Surrogate-model predictions

I4/m Nb5Te4(110) on F-43m TaRuSb(110)
functional: ML-estimated r2SCAN+rVV10
remark: this method failed a lab check: work of separation
work of separation: 1.5 J/m²

Fm-3m YH2(110) on I4122 CdAs2(100)
functional: ML-estimated r2SCAN+rVV10
remark: this method failed a lab check: work of separation
work of separation: 1.7 J/m²

Im-3m Fe(100) on F-43m YNiSb(110)
functional: ML-estimated r2SCAN+rVV10
remark: this method failed a lab check: work of separation
work of separation: 2.6 J/m²

Na(100)/MoGe<sub>2</sub>(001)
functional: ML-estimated r2SCAN+rVV10
work of separation: 1.5 J/m²

Bi(01-12)/Fe<sub>2</sub>B(211)
functional: ML-estimated r2SCAN+rVV10
work of separation: 2.1 J/m²

Pbcn W2C(010) on Pnnm FeAs2(010)
functional: ML-estimated r2SCAN+rVV10
remark: this method failed a lab check: work of separation
work of separation: 3 J/m²

Cmcm YSi(010) on P63/mmc AlTi4N3(0001)
functional: ML-estimated r2SCAN+rVV10
work of separation: 2.6 J/m²

I4/mcm Co2B(110) on P4/nmm AgLaOS(001)
functional: ML-estimated r2SCAN+rVV10
remark: this method failed a lab check: work of separation
work of separation: 2.6 J/m²

Pmmn Cu3Sn(100) on I-42d AgAlTe2(101)
functional: ML-estimated r2SCAN+rVV10
remark: this method failed a lab check: work of separation
work of separation: 0.9 J/m²

MnSb(10-10)/V<sub>3</sub>S(110)
functional: ML-estimated r2SCAN+rVV10
work of separation: 2.1 J/m²

Pbcn W2C(111) on Cmmm CdUO4(010)
functional: ML-estimated r2SCAN+rVV10
remark: this method failed a lab check: work of separation
work of separation: 2.5 J/m²

NaScO<sub>2</sub>(10-14)/cubic GaN(110)
functional: ML-estimated r2SCAN+rVV10
work of separation: 1.7 J/m²

KAuO<sub>2</sub>(010)/B<sub>6</sub>As(10-11)
functional: ML-estimated r2SCAN+rVV10
work of separation: 0.4 J/m²

Fd-3m LiGa(111) on Fddd TiSi2(010)
functional: ML-estimated r2SCAN+rVV10
work of separation: 1.4 J/m²

Sr(10-10)/Pt<sub>6</sub>Si<sub>5</sub>(001)
functional: ML-estimated r2SCAN+rVV10
work of separation: 2.5 J/m²

K(110) on ZrO2(001) (tetragonal zirconia structure)
functional: ML-estimated r2SCAN+rVV10
remark: this method failed a lab check: a work of adhesion's change between two substrates
work of separation: 0.7 J/m²

HfSi(110)/Ca<sub>3</sub>Ti<sub>2</sub>O<sub>7</sub>(100)
functional: ML-estimated r2SCAN+rVV10
remark: this method failed a lab check: work of separation
work of separation: 1.2 J/m²

Pa-3 PdAs2(100) on Pm-3m Pd3Sn(100)
functional: ML-estimated r2SCAN+rVV10
work of separation: 2.7 J/m²

Au(001) on LaScO3(010) (orthorhombic perovskite structure)
functional: ML-estimated r2SCAN+rVV10
remark: this method failed a lab check: a work of adhesion's change between two substrates
work of separation: 1.2 J/m²

Fm-3m ThO2(111) on Pmc21 AlInN2(110) [wurtzite (10-10)]
functional: ML-estimated r2SCAN+rVV10
work of separation: 1.3 J/m²

Ag(100)/triclinic HfZrO<sub>4</sub>(001) [baddeleyite (001)]
functional: ML-estimated r2SCAN+rVV10
remark: this method failed a lab check: work of separation
work of separation: 0.8 J/m²

Zn(0001)/SrTl(111)
functional: ML-estimated r2SCAN+rVV10
work of separation: 1.2 J/m²

P42/mnm MgF2(100) on P-3m1 BaMg2As2(10-11)
functional: ML-estimated r2SCAN+rVV10
work of separation: 0.5 J/m²

YbIn(111)/Ti(0001)
functional: ML-estimated r2SCAN+rVV10
work of separation: 2.8 J/m²